# Surrogate-model predictions for materials that may not exist

[ML-r²SCAN] Sr3Zn9Mg2 (C2/m): interband ε2 (1.25 eV) = 33.3
[ML-r²SCAN] Ag₂Ba₆Sb (C2/m, monoclinic): interband ε2 (1.25 eV) = 14.1
[ML-r²SCAN] Ti3Pd2Te (I4/mmm): interband ε2 (1.25 eV) = 26.7
[ML-r2SCAN+rVV10] Sc₄PtS₃ (Cmmm, orthorhombic): interband ε2 (1.25 eV) = 14.0
[ML-r²SCAN] La₂Zr₄AuGa₃ (P4̄m2, tetragonal): interband ε2 (1.25 eV) = 30.0
[ML-r²SCAN] TmSb (Fm-3m): interband ε2 (1.25 eV) = 13.6
[ML-r²SCAN] AuPt6Ga (P4/mmm): interband ε2 (1.25 eV) = 32.4
[ML-r²SCAN] Mg₁₃Mo₃ (C2/m, monoclinic): interband ε2 (1.25 eV) = 32.3
[ML-r²SCAN] YTaAl (P4/nmm): interband ε2 (1.25 eV) = 28.3
[ML-r²SCAN] V4ZnGa5Cu2NiAu2 (Pmm2): interband ε2 (1.25 eV) = 30.4
[ML-r²SCAN] Ca2MoAu4Zn3 (P-4m2): interband ε2 (1.25 eV) = 33.9
[ML-r²SCAN] LaTi₂Pd₈ (C2/m, monoclinic): interband ε2 (1.25 eV) = 28.9
[ML-r²SCAN] DyMoSi2 (Pnma): interband ε2 (1.25 eV) = 22.9
[ML-r²SCAN] Ba₅Mg₅Si (P6̄m2, hexagonal): interband ε2 (1.25 eV) = 23.2
[ML-r²SCAN] Mg₅Pt₄Cu (P4/mmm, tetragonal): interband ε2 (1.25 eV) = 24.8
[ML-r²SCAN] Ca₂Pt₅Co₅ (Pmmm, orthorhombic): interband ε2 (1.25 eV) = 35.5
[ML-r²SCAN] Ca₂AgIn₃Zn₄ (P4̄m2, tetragonal): interband ε2 (1.25 eV) = 17.7
[ML-r²SCAN] Zr3Mg4Sc4 (Immm): interband ε2 (1.25 eV) = 33.4
[ML-r2SCAN+rVV10] Sn₄As₂Se (Cmcm, orthorhombic): interband ε2 (1.25 eV) = 34.3
[ML-r²SCAN] BaTa₂W₂C₄ (F4̄3m, cubic): interband ε2 (1.25 eV) = 28.5
[ML-r2SCAN+rVV10] PtV₂Se₆ (C2/m, monoclinic): interband ε2 (1.25 eV) = 10.7
[ML-r²SCAN] Cr₂NiIr₉ (P4/mmm, tetragonal): interband ε2 (1.25 eV) = 48.3
[ML-r²SCAN] LaPd₃Ge (Cmcm, orthorhombic): interband ε2 (1.25 eV) = 25.0
[ML-r²SCAN] Ta₂P₃ (Fdd2, orthorhombic): interband ε2 (1.25 eV) = 16.6